Values estimated by a neural network (not simulated directly):

Au2Se (P4/nmm) by ML-r2SCAN+rVV10 → vibrational Helmholtz free energy at 600 K -254 meV per atom
Gd2LuPd6O12 (C2/c) by ML-r2SCAN → vibrational Helmholtz free energy at 600 K -62 meV per atom
LiMgVZn3Ag2S8 (P2_1/m) by ML-r2SCAN → vibrational Helmholtz free energy at 600 K -139 meV per atom
K3MnCrO8 (R3m) by ML-r2SCAN → vibrational Helmholtz free energy at 600 K -85 meV per atom
PdNpF6 (R-3) by ML-r2SCAN → vibrational Helmholtz free energy at 600 K -124 meV per atom
TlCl (thallium chloride) (Cmcm) by ML-r2SCAN+rVV10 → vibrational Helmholtz free energy at 600 K -287 meV per atom
Y2OS2 (Cmc2_1) by ML-r2SCAN → vibrational Helmholtz free energy at 600 K -107 meV per atom
Hf2ZrS6 (C2/m) by ML-r2SCAN+rVV10 → vibrational Helmholtz free energy at 600 K -126 meV per atom
CaMgH4 (Cmc2_1) by ML-r2SCAN → vibrational Helmholtz free energy at 600 K 60 meV per atom
NaLiAl2Cl8 (Pm) by ML-r2SCAN → vibrational Helmholtz free energy at 600 K -156 meV per atom
Dy2MnPdO6 (P2_1/c) by ML-r2SCAN → vibrational Helmholtz free energy at 600 K -58 meV per atom
La3SbO7 (Cmcm) by ML-r2SCAN → vibrational Helmholtz free energy at 600 K -77 meV per atom
LiTa6Nb3Ag2O24 (P-1) by ML-r2SCAN → vibrational Helmholtz free energy at 600 K -56 meV per atom
Nd2GeS2O3 (C2) by ML-r2SCAN+U → vibrational Helmholtz free energy at 600 K -92 meV per atom
CsClF5 (C2/c) by ML-r2SCAN → vibrational Helmholtz free energy at 600 K -149 meV per atom
Na2CaF4 (P2_1/c) by ML-r2SCAN → vibrational Helmholtz free energy at 600 K -104 meV per atom
NiAsS4 (P-1) by ML-r2SCAN+rVV10 → vibrational Helmholtz free energy at 600 K -127 meV per atom
Ra2ZrMoO6 (P21/m) by ML-r2SCAN+U → vibrational Helmholtz free energy at 600 K -89 meV per atom
CaBiGaY2O7 (Cmm2) by ML-r2SCAN → vibrational Helmholtz free energy at 600 K -71 meV per atom
Na2BeBr4 (Pnma) by ML-r2SCAN+rVV10 → vibrational Helmholtz free energy at 600 K -188 meV per atom
CrV(PO4)N (C2/c) by ML-r2SCAN → vibrational Helmholtz free energy at 600 K 8 meV per atom
Rb3Eu(BO3)2 (Pnnm) by ML-r2SCAN → vibrational Helmholtz free energy at 600 K -74 meV per atom
Sr2CaIrO6 (P21/c) by ML-r2SCAN → vibrational Helmholtz free energy at 600 K -73 meV per atom
CdCuGe2As4 (I-4) by ML-r2SCAN → vibrational Helmholtz free energy at 600 K -173 meV per atom
NiCl2O8 (C2/m) by ML-r2SCAN+U+rVV10 → vibrational Helmholtz free energy at 600 K -16 meV per atom
ZnMnSiO4 (R-3) by ML-r2SCAN+U → vibrational Helmholtz free energy at 600 K -32 meV per atom
KAl7PH9O9 (R3) by ML-r2SCAN → vibrational Helmholtz free energy at 600 K 60 meV per atom
Zn2V2O7 (zinc pyrovanadate) (C2/c) by ML-r2SCAN → vibrational Helmholtz free energy at 600 K -50 meV per atom
K2MoO3(SeO3) (Pnma) by ML-r2SCAN → vibrational Helmholtz free energy at 600 K -83 meV per atom
InGa7H20C24N12 (P-1) by ML-r2SCAN → vibrational Helmholtz free energy at 600 K 98 meV per atom
RaGaSi2H2 (P3m1) by ML-r2SCAN → vibrational Helmholtz free energy at 600 K -45 meV per atom
Na2MoO4 (Fd-3m) by ML-r2SCAN → vibrational Helmholtz free energy at 600 K -61 meV per atom